Estimates, from a fitted model

Each compound, then its ML-estimated Debye temperature [K]
GdCu6Sn6: 270
NbV2O7: 411
Co0.9Pd0.1: 423
Zn3Al2Si3O12: 675
Ca2AlPt2: 256
Ni3Ta2Te2: 195
Sr0.3Eu0.7Cr2As2: 257
Cs2MgP2Te6: 122